Compound	Symmetry	Functional	CBM effective mass [mₑ]
Sr2N2Sn	C2/c, No. 15	ML-r²SCAN+rVV10	0.46
Tl3AlGeSeS3	C2, No. 5	ML-r2SCAN	0.43
Ag2Na2B2S7	P21, No. 4	ML-r²SCAN+rVV10	1.13
MgLi10NaCl13	C2221, No. 20	ML-r²SCAN+rVV10	0.50
Sb3MgAlTe7	P63, No. 173	ML-r²SCAN+rVV10	0.44
Nb7SbSi8O32	I-42m, No. 121	ML-r2SCAN	8.1
TaV15Si8O56	R3	ML-HSE06 with spin-orbit coupling where it matters, over all directions	6.0
C16H16BrNO2	P-1, No. 2	ML-r²SCAN+rVV10	7.2
Ag5Ca3Ba2Sb5	R3, No. 146	ML-r²SCAN+rVV10	0.43
Ra5OS4	I4	ML-r²SCAN+rVV10	0.45
W6V4La3Cs3O34	P-3m1, No. 164	ML-r2SCAN	5.2
ZnSO4·H2O	C2/c	ML-r²SCAN+U	0.49
Tc2LiNa3O6	R3m, No. 160	ML-r2SCAN	6.2
Rb2MnTe	Cmcm	ML-r²SCAN+rVV10	0.57
Mg2SiSe4	I-42m, No. 121	ML-r²SCAN+rVV10	0.61
La3Ge4Te6H3Se	Pc, No. 7	ML-r2SCAN	0.56